A fitted model's guesses for possibly hypothetical materials:

| compound | space group | case | theory | remark | result |
|---|---|---|---|---|---|
| triclinic B₃₂H₂₆CoF₆N₄O₆ | P-1, #2 | - | ML-HSE06 | - | estimated VBM–CBM gap 3.37 eV |
| SrHfO₃/AgSb₀.₂₅Nb₀.₇₅O₃ on a (001) LaAl₀.₇₅Sc₀.₂₅O₃ substrate | - | - | an ML model of a dielectric-dependent hybrid + SOC | this method failed a lab check | conduction-band offset (AgNb₀.₇₅Sb₀.₂₅O₃ minus SrHfO₃) -2.82 eV |
| CoAl(110) on NbC(001) (rock salt structure) | - | - | ML-r2SCAN+rVV10 | this method failed a lab check | ideal work of separation (W_sep) 2.65 J/m² |
| monoclinic TlCoPO₄ | P2₁, #4 | - | ML-r²SCAN | - | average linear thermal expansivity at T = 300 K 15.1 ppm/°C |
| PbZrO₃/Bi₀.₅La₀.₅GaO₃ on a (001) GdScO₃ substrate | - | - | an ML model of a dielectric-dependent hybrid + SOC | this method failed a lab check | conduction-band offset (La₀.₅Bi₀.₅GaO₃ minus PbZrO₃) 0.49 eV |
| orthorhombic ordered GeSb₀.₂₅As₁.₇₅ | Pmc2₁, #26 | temperature: 300 | ML-r2SCAN+rVV10 | - | average LTC at 300 K excluding isotope scattering, from r2SCAN Boltzmann transport calculations 7.5 W/m·K |
| MgFeCuIn | Pmmm | - | ML-r²SCAN | - | formation enthalpy 0.07 eV/atom |
| rhombohedral HfCu₄W₆O₁₃ | R-3, #148 | - | ML-r²SCAN | - | formation enthalpy -1.68 eV/atom |
| hexagonal RbB₂Mg₁₂ | P6/m, #175 | - | ML-r2SCAN, quasi-harmonic to first order | - | average linear CTE at 300 K (r2SCAN) 20.2 ppm/°C |
| Ag(111)/MgCO₃(10−14) (calcite type) | - | - | ML-r2SCAN+rVV10 with HSE06 band edges | - | Schottky barrier Φ_n 2.68 eV |
| cubic La₁₂MgNi₆ | Im-3, #204 | - | ML-r²SCAN | - | electrical resistivity at 300 K 242 micro-ohm cm |
| tetragonal Y₄VIn₂B₇MoIr₁₀ | P4/mbm, #127 | - | ML-r²SCAN | - | free-carrier plasma frequency 2.38 eV |